Surrogate-model predictions

CuPd(110) coating on MoB2(10−14) / ML-r2SCAN+rVV10 (remark: this method has passed no lab check, and failed one on pairs that react) / interfacial cleavage energy: 3.43 J/m2